Machine-learning estimates, not calculations

Fm-3m Na2Se(110) on P21/m TiS3(001)
functional: ML-r²SCAN+rVV10
interfacial work of separation: 0.3 J/m2

cubic titanium carbide (100) on hexagonal titanium(10-10)
functional: ML-r²SCAN+rVV10
interfacial work of separation: 4 J/m2